Machine-learning estimates, not calculations

Q: What does surrogate r2SCAN+rVV10 give for a film of cubic ScPt3(100) on cubic LuS(100)?
A: The ideal work of separation is 3.82 J/m2.

Task: estimate the surrogate r2SCAN+rVV10 result for a film of hexagonal ZrTe(10-10) on hexagonal Nb2GaC(0001).
Answer: ideal work of separation 2.41 J/m2

Task: estimate the surrogate r2SCAN+rVV10 result for Fm-3m Ba2MgWO6(100) on I-42d CaGeN2(001).
Answer: ideal work of separation 2.6 J/m2

Task: estimate the surrogate r2SCAN+rVV10 result for Pt(111) on top of Ti-terminated TiB2(0001) (remark: this method has passed no lab check, and failed one on pairs that react).
Answer: ideal work of separation 6.38 J/m2

Task: estimate the surrogate r2SCAN+rVV10 result for P4/mmm TiAl(101) on Fm-3m Rb2S(110) (remark: this method failed a lab check: work of separation).
Answer: ideal work of separation 0.88 J/m2

Task: estimate the surrogate r2SCAN+rVV10 result for a film of hexagonal NbSe2(0001) on cubic Nb3Pt(111).
Answer: ideal work of separation 2.43 J/m2

Q: What does surrogate r2SCAN+rVV10 give for a film of cubic Mo3Si(111) on cubic Rh2P(111)?
A: The ideal work of separation is 4.25 J/m2.

Q: What does surrogate r2SCAN+rVV10 give for a film of hexagonal Y5Ge3(10-10) on tetragonal AuI(001) (remark: this method failed a lab check: work of separation)?
A: The ideal work of separation is 1.83 J/m2.

Task: estimate the surrogate r2SCAN+rVV10 result for a film of cubic Au(100) on cubic LiTl(110).
Answer: ideal work of separation 2.2 J/m2

Q: What does surrogate r2SCAN+rVV10 give for a film of orthorhombic NbB(111) on cubic Ni3Si(111)?
A: The ideal work of separation is 4.52 J/m2.

Task: estimate the surrogate r2SCAN+rVV10 result for a film of cubic HfMo2(100) on tetragonal TiAlN2(001) [rock salt (100)].
Answer: ideal work of separation 3.15 J/m2

Q: What does surrogate r2SCAN+rVV10 give for a film of cubic NiSi2(111) on cubic Cu3Au(111)?
A: The ideal work of separation is 2.6 J/m2.

Q: What does surrogate r2SCAN+rVV10 give for a film of tetragonal HfSiO4(110) on monoclinic SrGa4O7(100)?
A: The ideal work of separation is 1.27 J/m2.

Q: What does surrogate r2SCAN+rVV10 give for a film of cubic Th(100) on tetragonal TiAl(101)?
A: The ideal work of separation is 2.66 J/m2.

Task: estimate the surrogate r2SCAN+rVV10 result for a film of rhombohedral BiAlO3(11-20) on cubic TlBr(110).
Answer: ideal work of separation 0.7 J/m2

Task: estimate the surrogate r2SCAN+rVV10 result for Fm-3m InTe(111) on R-3m Bi(01-15).
Answer: ideal work of separation 0.72 J/m2